Surrogate-model predictions

## K(110)/rhombohedral perovskite-type LaAlO3(10−10)
ML-predicted r2SCAN+rVV10 results
remark: this method failed a lab check: a work of adhesion's change between two substrates
work of separation: 0.53 J/m²

## Bi(01-12) grown on Ti3Ge(110)
ML-predicted r2SCAN+rVV10 results
work of separation: 2 J/m²

## R-3m MgB9N(0001) on P21 Te2O5(10-1)
ML-predicted r2SCAN+rVV10 results
work of separation: 4.43 J/m²

## ScPd3(100) grown on TiIr3(111)
ML-predicted r2SCAN+rVV10 results
work of separation: 4.15 J/m²

## Cu3Al(001) grown on Au(111)
ML-predicted r2SCAN+rVV10 results
work of separation: 2.79 J/m²

## NbSb2(20-1) grown on Cd(10-10)
ML-predicted r2SCAN+rVV10 results
work of separation: 1.12 J/m²

## TmAu(110) grown on VP(10-10)
ML-predicted r2SCAN+rVV10 results
work of separation: 2.35 J/m²

## P63/mmc MnSb(10-10) on Cm ScAl3N4(010) [wurtzite (11-20)]
ML-predicted r2SCAN+rVV10 results
remark: this method failed a lab check: work of separation
work of separation: 1.06 J/m²

## SrMg(100) grown on ScF3(110)
ML-predicted r2SCAN+rVV10 results
remark: this method failed a lab check: work of separation
work of separation: 0.82 J/m²

## Fm-3m Al(100) on F-43m CdSe(100)
ML-predicted r2SCAN+rVV10 results
remark: this method failed a lab check: work of separation
work of separation: 0.72 J/m²

## Pnma Cr3C2(101) on Fm-3m Ag(110)
ML-predicted r2SCAN+rVV10 results
work of separation: 2.32 J/m²

## Cr3C2(001) grown on Ni2Si(001)
ML-predicted r2SCAN+rVV10 results
work of separation: 4.29 J/m²

## P4/mmm NbIr(101) on P4/mmm FeNi(101)
ML-predicted r2SCAN+rVV10 results
work of separation: 4.42 J/m²

## TaSb2(10-1) grown on PtSe2(0001)
ML-predicted r2SCAN+rVV10 results
work of separation: 0.42 J/m²

## Ti(0001)/B-terminated aluminium diboride-type VB2(0001)
ML-predicted r2SCAN+rVV10 results
remark: this method has passed no lab check, and failed one on pairs that react
work of separation: 8.08 J/m²

## Pt(110) grown on SiS2(110)
ML-predicted r2SCAN+rVV10 results
remark: this method failed a lab check: work of separation
work of separation: 1.04 J/m²

## ScTaO4(010) grown on MgTa2O6(101)
ML-predicted r2SCAN+rVV10 results
work of separation: 1.35 J/m²

## P63/mmc Ti2GaC(0001) on Pnnm OsP2(010)
ML-predicted r2SCAN+rVV10 results
remark: this method failed a lab check: work of separation
work of separation: 5.6 J/m²

## Os(10-10) grown on CsAu(100)
ML-predicted r2SCAN+rVV10 results
remark: this method failed a lab check: work of separation
work of separation: 1.56 J/m²

## CaS(100) grown on CuInTe2(001)
ML-predicted r2SCAN+rVV10 results
work of separation: 0.27 J/m²

## Ni(111)/rock salt-type VC(110)
ML-predicted r2SCAN+rVV10 results
remark: this method has passed no lab check, and failed one on pairs that react
work of separation: 4.79 J/m²

## Re(0001) on YPO4(100) (zircon structure)
ML-predicted r2SCAN+rVV10 results
remark: this method failed a lab check: a work of adhesion's change between two substrates
work of separation: 0.87 J/m²

## TiGa3(101) grown on KF(100)
ML-predicted r2SCAN+rVV10 results
remark: this method failed a lab check: work of separation
work of separation: 0.29 J/m²

## Nb2GaC(10-10) grown on Nb3B4(001)
ML-predicted r2SCAN+rVV10 results
work of separation: 4.16 J/m²

## RuAl(110) on BiOCl(001) (matlockite structure)
ML-predicted r2SCAN+rVV10 results
remark: this method failed a lab check: a work of adhesion's change between two substrates
work of separation: 0.51 J/m²

## P-43m Cu3VS4(100) on F-43m ZnS(100)
ML-predicted r2SCAN+rVV10 results
work of separation: 0.93 J/m²

## Pb(001)/anti-CdI2-type Ta2C(01−11)
ML-predicted r2SCAN+rVV10 results
remark: this method has passed no lab check, and failed one on pairs that react
work of separation: 1.69 J/m²

## P-3m1 MgBr2(0001) on R-3m KErS2(0001)
ML-predicted r2SCAN+rVV10 results
work of separation: 0.19 J/m²

## Ca(001) on Y-ended YB2(11−21) (aluminium diboride structure)
ML-predicted r2SCAN+rVV10 results
remark: this method has passed no lab check, and failed one on pairs that react
work of separation: 1.25 J/m²

## NiB(110) grown on CuBr(110)
ML-predicted r2SCAN+rVV10 results
remark: this method failed a lab check: work of separation
work of separation: 1.47 J/m²

## Mg(0001)/ZrO2-terminated cubic perovskite-type BaZrO3(001)
ML-predicted r2SCAN+rVV10 results
remark: this method failed a lab check: a work of adhesion's change between two substrates
work of separation: 0.71 J/m²

## TiRe(100) grown on YSb(100)
ML-predicted r2SCAN+rVV10 results
work of separation: 3.58 J/m²